We used a machine-learned model to estimate what the named method would give for every value below; these are not calculations or measurements. Some random noise has been added.

For Rh(111) deposited over O at a coverage of 2/3 ML on lithium niobate-type LiNbO3(11-20) (remark: this method failed a lab check: a work of adhesion's change between two substrates), the ML-estimated r2SCAN+rVV10 work of adhesion (energy per area to part the interface into relaxed surfaces, leaving the impurity where the energy is lower) is about 0.53 J/m².
In the case of the Sn(100)/PdCoO2(01-12) (delafossite structure) junction incorporating a sheet density of 6.8e14 B atoms per cm² (remark: not checked against measurements), the work of separation from ML-estimated r2SCAN is 0.49 J/m2.
Within the ML-estimated r2SCAN+rVV10 approximation, the work of separation (relaxed separated slabs minus the joined interface, per unit area, with the impurity on its preferred side) for Au(001) on rhenium diboride-type ReB2(10-10) with an amount of N equivalent to 0.25 ML trapped beneath the film (remark: this method has passed no lab check, and failed one on pairs that react) takes the value about 2.87 J/m².
Note on the Ti(0001)/rutile-type ZnF2(100) boundary decorated with 1.4e15 atoms/cm² of H (remark: this method has passed no lab check, and failed one on pairs that react): relaxed work of separation (cost per unit area of detaching the film, with the impurity on the more favourable face) with ML-estimated r2SCAN+rVV10 is 1.8 J/m².
The bulk-to-interface segregation energy for an interstitial Au atom located at the Si(001)/amorphous Ga0.7La0.3O1.5 boundary (remark: an idealized interface; a learned potential made the glass), according to ML-estimated r2SCAN, is about -1.5 eV.
The ML-estimated HSE06 result for the pair binding energy of substitutional Nb paired with one Fe atom in an interstitial position at nearest-neighbour distance in Si (remark: all defects neutral) is about 1.5 eV.
Based on ML-estimated r2SCAN+rVV10, the relaxed work of separation (cost per unit area of detaching the film, with the impurity on the more favourable face) for the interface between Cr(110) and C-ended WC(0001) (tungsten carbide structure) containing N at 0.58 monolayer coverage (remark: this method has passed no lab check, and failed one on pairs that react) is estimated at about 3.97 J/m².
ML-estimated r2SCAN | the V(110)/fluorite-type PbF2(111) interface after the addition of F at 11.1 atoms per nm² (remark: not checked against measurements) | relaxed film-substrate work of separation | 0.6 J/m2
Q: What is the ML-estimated r2SCAN relaxed interfacial work of separation for an interface holding O at an areal density of 4.5 nm^-2 between Sn(100) and Sc-ended aluminium diboride-type ScB2(0001) (remark: not checked against measurements)? A: 1.1 J/m2.
For the interface between RuAl(110) and CrB-type TaB(111) containing H at a dose of 6.9e14 cm^-2 (remark: not checked against measurements), the work of separation after relaxation expected from ML-estimated r2SCAN is about 2.8 J/m².
